Estimates, from a fitted model

# ML-estimated resistivity [microhm-centimetres]; ML-estimated modulus of compression [gigapascals]; ML-estimated mean atomic volume [Å³]; ML-estimated total thermal conductivity [W/(cm K)]; ML-estimated Debye temperature [kelvin]
GaTiHfC is 31 157 14.7 0.29 470
Co1.25Si0.6Ge0.4 is 80 185 11.9 0.12 470
Y5Fe1.6As0.4Te2 (Cmcm, No. 63) is 300 65 25 0.013 250
Co0.01Cu0.99 is 2.3 141 11.8 3.3 340
Cd0.8Au0.2 is 13 62 21 0.59 170
Fe2TaSi (Fm-3m, No. 225) is 51 230 12.3 0.22 450
Pb4Bi2O (I4/mmm, No. 139) is 110 45.1 29 0.070 110
CeRh0.65Si1.35 (I41/amd) is 110 99 20 0.034 300